Machine-learning estimates for materials that may not exist:

## Y$_3$Mn$_4$Zn$_8$In$_6$Co$_2$Te$_3$ (space group P1)
ML-r²SCAN results
longitudinal sound velocity v$_L$: 4.08 km/s

## Cu2GeTe2Se (space group Cmc21)
ML-r²SCAN results
longitudinal sound velocity v$_L$: 3.95 km/s

## La2Hf2Mg2As2Au3 (space group F-43m)
ML-r²SCAN results
longitudinal sound velocity v$_L$: 3.79 km/s

## InGe2 (space group Cmce)
ML-r²SCAN results
longitudinal sound velocity v$_L$: 4.07 km/s

## Ba$_2$Sr$_2$Mg$_2$ZnSi$_2$Au$_2$ (space group P4mm)
ML-r²SCAN results
longitudinal sound velocity v$_L$: 3.52 km/s

## MgPo$_2$Si$_4$O$_{12}$ (space group P1)
ML-r²SCAN+U results
longitudinal sound velocity v$_L$: 4.59 km/s

## EuTe$_3$ (space group Cmcm)
ML-r²SCAN+rVV10 results
longitudinal sound velocity v$_L$: 3.03 km/s

## Ta$_7$TiBe$_{48}$AlGa$_7$ (space group R3m)
ML-r²SCAN results
longitudinal sound velocity v$_L$: 7.73 km/s

## AlZn3Si2W (space group P3m1)
ML-r²SCAN results
longitudinal sound velocity v$_L$: 5.47 km/s

## Al$_{14}$Si$_2$Os$_7$Au$_6$ (space group P4mm)
ML-r²SCAN results
longitudinal sound velocity v$_L$: 5.12 km/s

## RaTi$_6$O$_{13}$ (space group P$\bar{1}$)
ML-r²SCAN results
longitudinal sound velocity v$_L$: 6.51 km/s

## Ca$_2$Au$_3$In$_5$ (space group Cmc2$_1$)
ML-r²SCAN results
longitudinal sound velocity v$_L$: 3.35 km/s

## Ti$_8$InAl$_2$ (space group C2/m)
ML-r²SCAN results
longitudinal sound velocity v$_L$: 6.10 km/s

## NbSe$_3$ (space group P2$_1$/m)
ML-r²SCAN+rVV10 results
longitudinal sound velocity v$_L$: 3.63 km/s

## Ba$_4$Y$_{11}$S$_{22}$ (space group I4/mcm)
ML-r²SCAN results
longitudinal sound velocity v$_L$: 5.06 km/s

## Cu$_2$SbSe (space group P$\bar{6}$m2)
ML-r²SCAN results
longitudinal sound velocity v$_L$: 4.02 km/s

## ThPt (space group Cmcm)
ML-r²SCAN results
longitudinal sound velocity v$_L$: 3.31 km/s

## LuBi$_3$O$_6$ (space group Cm)
ML-r²SCAN+U results
longitudinal sound velocity v$_L$: 3.33 km/s

## YIn3Ga4O12 (space group C2/m)
ML-r²SCAN+U results
longitudinal sound velocity v$_L$: 6.49 km/s

## RbMgZnGe$_2$P$_3$ (space group R3)
ML-r²SCAN+rVV10 results
longitudinal sound velocity v$_L$: 4.48 km/s

## HfRh$_2$Al$_5$ (space group I4/mmm)
ML-r²SCAN results
longitudinal sound velocity v$_L$: 6.14 km/s

## ScInSnF$_6$ (space group P3m1)
ML-r²SCAN+rVV10 results
longitudinal sound velocity v$_L$: 3.02 km/s

## La9Co8Ag39Sn10Ir12 (space group Pm-3n)
ML-r²SCAN results
longitudinal sound velocity v$_L$: 3.87 km/s

## SrAlRhO$_4$ (space group C2/m)
ML-r²SCAN+U results
longitudinal sound velocity v$_L$: 6.19 km/s

## La2Ir2Al (space group C2/c)
ML-r²SCAN results
longitudinal sound velocity v$_L$: 3.66 km/s

## CaLa$_2$ZnO$_5$ (space group I4/mcm)
ML-r²SCAN results
longitudinal sound velocity v$_L$: 5.65 km/s

## OIr$_5$Co$_4$ (space group P4/mmm)
ML-r²SCAN results
longitudinal sound velocity v$_L$: 5.15 km/s

## Ca$_2$Fe$_2$SiC (space group Immm)
ML-r²SCAN results
longitudinal sound velocity v$_L$: 5.99 km/s

## Ca$_2$Ni$_4$InFe$_3$ (space group P$\bar{4}$m2)
ML-r²SCAN results
longitudinal sound velocity v$_L$: 4.85 km/s

## Ba$_{30}$H$_{32}$N$_6$NiO$_4$As$_2$S$_4$ (space group P$\bar{1}$)
ML-r²SCAN+rVV10 results
longitudinal sound velocity v$_L$: 3.60 km/s

## YAl$_4$In$_6$ (space group Pm$\bar{3}$m)
ML-r²SCAN results
longitudinal sound velocity v$_L$: 3.64 km/s

## Mn7Fe6Co3Pd3Rh (space group P4/mmm)
ML-r²SCAN results
longitudinal sound velocity v$_L$: 5.49 km/s